Estimates for ideal, clean interfaces

P6/mmm LaCu2(0001) on top of P6_3mc ZnO(0001)A; ML-r²SCAN+rVV10 (remark: this method failed a lab check: work of separation); work of separation 3.4 J/m2
Mg(0001)/B-terminated CuAl2-type Ta2B(001) interface; ML-r²SCAN+rVV10 (remark: this method has passed no lab check, and failed one on pairs that react); work of separation 2.4 J/m2
P63/mmc Mg(10-11) on Pbca HfO2(011); ML-r²SCAN+rVV10 (remark: this method failed a lab check: work of separation); work of separation 1.5 J/m2
P6_3/mmc V2AlC(0001) on top of Fm-3m Co2FeGa(100); ML-r²SCAN+rVV10; work of separation 5.2 J/m2
P-62m TaN(10-10) on top of I4_1/amd ScPO4(100); ML-r²SCAN+rVV10 (remark: this method failed a lab check: work of separation); work of separation 1.3 J/m2
P-3m1 Sc2C(0001) on top of Cmcm YGe(010); ML-r²SCAN+rVV10; work of separation 2.6 J/m2
Pnma NiSi(011) on top of C2/m HgCdO2(11-1); ML-r²SCAN+rVV10 (remark: this method failed a lab check: work of separation); work of separation 2.4 J/m2
Fm-3m Fe3Al(100) on top of Fd-3m Ge(100); ML-r²SCAN+rVV10 (remark: this method failed a lab check: work of separation); work of separation 3.3 J/m2
Pm-3m ErMg(111) on top of Pa-3 MgSe2(100); ML-r²SCAN+rVV10 (remark: this method failed a lab check: work of separation); work of separation 3.4 J/m2
R-3m RbNdSe2(10-14) on top of F-43m HfPdSn(100); ML-r²SCAN+rVV10; work of separation 1.3 J/m2
Pm-3m CsAu(100) on top of Fd-3m ZnAl2O4(100); ML-r²SCAN+rVV10; work of separation 1.7 J/m2
Pm-3m TiRu(110) on top of Fd-3m C(111); ML-r²SCAN+rVV10 (remark: this method failed a lab check: work of separation); work of separation 6 J/m2